Surrogate-model predictions

* corundum (Al2O3), nearest-neighbor pair of a Li atom at an interstitial site and As at an O site: estimated HSE06 binding energy (Fermi level at the valence band's top) -1.34 eV
* bixbyite Y2O3, Fe replacing an Y atom next to substitutional Hf on the Y sublattice: surrogate HSE06 (remark: shallow levels aren't counted) transition level above valence band (-1/-2) 5.42 eV
* α-CaF2, nearest-neighbor pair of substitutional Y on the Ca sublattice and Nb replacing a Ca atom: ML-HSE06 binding energy of the complex formed via Nb_Ca(+1) + Y_Ca(+1) → Nb_Ca–Y_Ca(+2) -0.19 eV
* rutile TiO2 [P42/mnm], Sc on Ti's site next to a vacancy of O: surrogate HSE06 complex binding energy with E_F at mid-gap 0.03 eV
* zinc-blende GaAs [F-43m], Fe_i-Ni_i complex: ML-HSE06 binding energy (positive if they attract) (between neutral defects) 0.24 eV
* LaAlO3, Zr atom at an interstitial site with charge +2, rhombohedral: estimated r2SCAN migration barrier 1.85 eV
* alpha-quartz SiO2, vacancy on the silicon site beside zinc replacing a silicon atom: ML-predicted HSE06 defect-pair binding energy for Zn_Si(-2) + v_Si(-4) → Zn_Si–v_Si(-6) -2.85 eV
* wurtzite GaN, Te atom at an interstitial site in the +2 charge state: estimated r2SCAN migration energy 1.1 eV
* diamond-cubic germanium, defect pair of the vanadium interstitial and a monovacancy: estimated HSE06 association energy (positive means attraction) for Fermi energy at mid-gap 2.65 eV
* ZnTe [F-43m], migration of interstitial fluorine, zinc-blende, charge +1: ML-predicted HSE06 activation energy for migration 1.23 eV
* 2H-WS2, nearest-neighbor pair of a vacant W site and K on the W site: ML-predicted HSE06 binding energy (positive if they attract) (K_W(-2) + v_W(-1) → K_W–v_W(-3)) 2.05 eV
* HfZrO4 [Pc], single O vacancy directly beside a single B atom replacing Hf, an ordered alloy: ML-predicted HSE06 (remark: shallow levels aren't counted) transition level above valence band (+1/-1) 4.33 eV
* diamond, Zn at a C site beside substitutional S on the C sublattice: ML-predicted HSE06 binding energy with pair and constituents neutral 7.39 eV
* CuAu-I ordered InGaAs2 [P-4m2], first-neighbour pair formed by Si at a site normally held by As and substitutional Ca on the Ga site, an ordered alloy: ML-HSE06 fixed-charge binding energy for Ca_Ga(-1) + Si_As(-1) → Ca_Ga–Si_As(-2) -0.63 eV
* bixbyite Sc2O3, Cu_i interstitial beside La at a Sc site: ML-predicted HSE06 pair binding energy (La_Sc(0) + Cu_i(+1) → La_Sc–Cu_i(+1)) 0.16 eV
* zinc-blende AlAs, F on As's site next to Zr on Al's site: ML-HSE06 pair binding energy for a Fermi level at the valence band's top -0.13 eV